Predictions of a model fitted to DFT for known or invented materials:

## Ga25.5Sr9.2La7.1O58.2 glass
ML-r2SCAN meta-GGA results
remark: a learned potential made the glass
predicted gap with tail states: 3.6 eV

## largely disordered IrSn/amorphous Al2O3 stack, interfacial oxygen 4.5 nm⁻²
ML-r2SCAN meta-GGA results
remark: a learned potential made the glass
unrelaxed work of separation: 2.1 J/m²

## C12H8B2Cl2O2 in P21/c
ML-r²SCAN+rVV10 results
mean electron effective mass: 4 m_e

## Ga in hcp Co at 700 K
ML-r2SCAN meta-GGA results
free energy of segregation to grain boundaries: -0.2 eV

## Si1−xGex (x = 0.625)–Ge1−xSnx (x = 0.0625) heterointerface on a (110) Ge substrate
ML-HSE06 + SOC results
remark: this method failed a lab check
electron barrier from the first layer into the second: 0.0 eV

## Zr10ScTiC4N4 in Pm, #6
ML-r2SCAN meta-GGA results
predicted band gap: 0.0 eV

## Fm-3m CaS(100) with a P63mc AlN(10-10) overlayer
ML-r²SCAN+rVV10 results
remark: this method failed a lab check
work of separation: 0.9 J/m²

## P63mc CdS(0001)B on a P63/mmc InSe(0001) substrate
ML-r²SCAN+rVV10 with HSE06 band edges results
valence offset (film less substrate): 0.1 eV

## Nb2Te4O13 in P-1, #2
ML-r2SCAN meta-GGA results
mean lattice thermal conductivity with one isotope of each element at 300 K by the Boltzmann equation in r2SCAN: 1.7 W/(m K)

## Li2BaCuV2O8 in C2/c
ML-r2SCAN meta-GGA results
remark: without LO-TO splitting
highest zone-center phonon frequency: 919 cm-1

## SbPO4 (112) surface in Pnma, #62
ML-r²SCAN+rVV10 results
ionization energy: 7.7 eV

## Ca2Co6O11 in P-1, #2
ML-HSE06, on the structure from r²SCAN+rVV10 results
electronic permittivity in HSE06: 5.4

## amorphous SiO2/HfO2 with an oxide layer of 75% Ag and 25% Pb
ML-r2SCAN meta-GGA results
remark: a learned potential made the glass; this method failed a lab check; the HfO2 is largely crystalline
threshold shift: -0.93 V

## RuAl(110)–Mg-terminated cubic perovskite-structured KMgF3(001) interface
ML-r²SCAN+rVV10 results
remark: this method failed a lab check
work of separation: 0.5 J/m²

## CuTa2O4 in I41/a, #88
ML-HSE06 hybrid DFT results
predicted band gap: 0.1 eV

## SrxPb1−xTiO3 (x = 0.5)–BiInO3 heterointerface on a (001) BaTiO3 substrate
an ML model of a dielectric-dependent hybrid + SOC results
remark: this method failed a lab check
electron barrier from the first layer into the second: 0.8 eV

## amorphous In14Ge17Se69
ML-r2SCAN meta-GGA results
remark: a learned potential made the glass
static dielectric constant: 11

## Hf3BN2 in Immm, #71
ML-r2SCAN meta-GGA results
formation energy: -1.6 eV/atom

## Sc4Al3BiPd2Pt6 in P-6m2
ML-r²SCAN+rVV10 results
formation energy: -1.1 eV/atom

## Ba2BiHgO6 in P2/m, #10
ML-r²SCAN+rVV10 results
predicted band gap: 0.0 eV

## Fm-3m SrCl2(110) on P63/mmc MoSe2(0001)
ML-r²SCAN+rVV10 with HSE06 band edges results
valence offset (film less substrate): -2.0 eV

## Al2Co3Si9RuSe6 in C2/c, #15, T = 300 K
ML-r2SCAN meta-GGA results
isotopically pure lattice thermal conductivity: 12 W/(m K)

## Ti9V9Be17Ag37 in R-3m
ML-r2SCAN meta-GGA results
bulk modulus: 115 GPa

## NaKZn2N2 in P-3m1, #164
ML-r²SCAN+rVV10 results
hole mass: 0.9 m_e

## Lu2GeSe4 (30-1) surface in C2/m, #12, from the bulk band edges
ML-r²SCAN+rVV10 results
ionization energy: 5.0 eV

## CaMnZrO4 in Pmc21, #26
ML-r²SCAN+U results
shear modulus: 65 GPa

## Pnma YCrO3(100) on an I-42d CdSnP2(100) substrate
ML-r²SCAN+rVV10 with HSE06 band edges results
valence offset (film less substrate): -1.7 eV

## monolayer phosphorene on Mo(111)
ML-r²SCAN+rVV10 with HSE06 band edges results
remark: this method failed a lab check
electron barrier: 0.8 eV

## I222 Ag2BaSnSe4(010) on a Pca21 CoAsS(120) substrate
ML-r²SCAN+rVV10 with HSE06 band edges results
valence offset (film less substrate): 0.9 eV

## TiIr on a GaAs(110) substrate
ML-r²SCAN with HSE06 band edges results
remark: this method failed a lab check
electron barrier: 0.5 eV

## Nb(110)–Mo-terminated rhombohedral MoB2-structured MoB2(0001) interface
ML-r²SCAN+rVV10 results
remark: this method failed a lab check
work of separation: 5.1 J/m²

## C2/m BaBiO3(10-1) on F-43m AlSb(110)
ML-r²SCAN+rVV10 with HSE06 band edges results
valence offset (film less substrate): -0.4 eV